Machine-learning estimates, not calculations

## HfO2 (Pca21), Sn-on-Hf substitution and substitutional Ti on the Hf site on neighbouring sites
surrogate HSE06 results
remark: shallow levels aren't counted
energy of the 0/-1 transition below the conduction band bottom: 2.33 eV

## 4H-SiC (P63mc), nearest-neighbor pair of a Na_i interstitial and boron in place of one carbon atom
estimated HSE06 results
remark: shallow levels aren't counted
transition level below conduction band (+1/0): 2.93 eV